# ML estimates for materials that may not exist (not simulated directly)

Q: What does ML-HSE06 give for SrSc$_{2}$TiS$_{6}$ (space group P2$_{1}$/c)?
A: The estimated electronic band gap is 1.90 eV.

Q: What does ML-DD-r²SCANH with spin-orbit coupling give for NaBi$_{3}$S$_{5}$ (space group C2/m)?
A: The estimated electronic band gap is 1.33 eV.

Task: estimate the ML-DD-r²SCANH with spin-orbit coupling result for Dy$_{6}$Ti$_{7}$Al$_{4}$O$_{29}$ (space group I-42m) (remark: 4f levels left out).
Answer: estimated electronic band gap 5.13 eV

Q: What does ML-HSE06 give for Sr$_{2}$HgTi$_{2}$F$_{14}$ (space group P2$_{1}$2$_{1}$2)?
A: The estimated electronic band gap is 5.61 eV.

Task: estimate the ML-HSE06 result for LaTiPt$_{2}$Si$_{2}$ (space group P-3m1).
Answer: estimated electronic band gap 0.00 eV

Task: estimate the ML-HSE06 result for Co$_{2}$Pb$_{3}$Cr(PO$_{4}$)$_{6}$ (space group P1).
Answer: estimated electronic band gap 0.74 eV

Task: estimate the ML-HSE06 result for MgMo3Co4Ge4 (space group I-42m).
Answer: estimated electronic band gap 0.76 eV

Task: estimate the ML-HSE06 result for KNaPdF$_{6}$ (space group P312).
Answer: estimated electronic band gap 4.67 eV

Q: What does ML-HSE06 give for Ba$_{2}$Ca$_{2}$Ti$_{3}$Sn$_{2}$O$_{13}$ (space group P4/mmm)?
A: The estimated electronic band gap is 1.53 eV.

Q: What does ML-HSE06 give for Tl$_{2}$Sr$_{2}$Be$_{2}$Mg$_{3}$Ge$_{4}$Se$_{16}$ (space group I-42d)?
A: The estimated electronic band gap is 2.63 eV.

Task: estimate the ML-HSE06 result for CaPbCdO$_{2}$Br$_{2}$ (space group Cm).
Answer: estimated electronic band gap 3.80 eV

Task: estimate the ML-GW (G0W0@r²SCAN) result for Tm$_{2}$Pt$_{2}$O$_{7}$ (space group P-6) (remark: 4f levels left out).
Answer: estimated electronic band gap 3.30 eV

Task: estimate the ML-HSE06 result for CsAlGe3O8 (space group Cm).
Answer: estimated electronic band gap 5.07 eV

Task: estimate the ML-HSE06 result for Rb$_{2}$LiGa$_{3}$H$_{12}$ (space group R-3m).
Answer: estimated electronic band gap 5.01 eV

Task: estimate the ML-G0W0 with spin-orbit coupling result for Ga$_{2}$SiS$_{5}$ (space group C2/m).
Answer: estimated electronic band gap 3.28 eV

Q: What does ML-HSE06 give for Ru$_{2}$Rh$_{4}$N$_{3}$ (space group C2/m)?
A: The estimated electronic band gap is 0.00 eV.

Task: estimate the ML-HSE06 result for InThCuTe$_{4}$ (space group P4/nmm).
Answer: estimated electronic band gap 0.31 eV

Q: What does an ML model of an optimally tuned hybrid with spin-orbit coupling give for K$_{2}$Hf(BO$_{3}$)$_{2}$ (space group R-3m)?
A: The estimated electronic band gap is 7.41 eV.

Task: estimate the ML-HSE06 result for Ca6P3N (space group R-3).
Answer: estimated electronic band gap 1.99 eV

Q: What does ML-HSE06 give for TaWN$_{2}$ (space group P6$_{3}$/mmc)?
A: The estimated electronic band gap is 0.00 eV.

Task: estimate the ML-HSE06 result for CdAuON (space group Pna2$_{1}$).
Answer: estimated electronic band gap 1.70 eV

Task: estimate the ML-HSE06 result for SrYb$_{2}$Si$_{3}$O$_{10}$ (space group P2$_{1}$/m).
Answer: estimated electronic band gap 5.16 eV

Q: What does ML-HSE06 give for CdPdCl$_{6}$ (space group P-31c)?
A: The estimated electronic band gap is 2.65 eV.

Q: What does ML-HSE06 give for ZrWTeO$_{8}$ (space group P1)?
A: The estimated electronic band gap is 3.86 eV.

Task: estimate the ML-HSE06 result for Pd$_{7}$Si$_{2}$Te (space group I4/mmm).
Answer: estimated electronic band gap 0.00 eV

Q: What does ML-HSE06 give for Na$_{2}$LiSb$_{9}$Br$_{6}$O$_{12}$ (space group C2/m)?
A: The estimated electronic band gap is 3.18 eV.

Q: What does ML-HSE06 give for Mg$_{6}$Ge$_{2}$Si (space group Immm)?
A: The estimated electronic band gap is 0.53 eV.

Task: estimate the ML-HSE06 result for RbK4Cl5 (space group Immm).
Answer: estimated electronic band gap 6.44 eV

Q: What does ML-HSE06 give for K$_{2}$AlGaSe$_{2}$S$_{2}$ (space group C2)?
A: The estimated electronic band gap is 3.79 eV.

Q: What does ML-HSE06 give for Ba2OS (space group Pmn21)?
A: The estimated electronic band gap is 3.20 eV.

Q: What does ML-HSE06 give for Rh$_{3}$O$_{4}$F (space group C2/c)?
A: The estimated electronic band gap is 1.87 eV.

Task: estimate the ML-HSE06 result for Ca3Mg2V4Sn3O18 (space group P21/c).
Answer: estimated electronic band gap 2.72 eV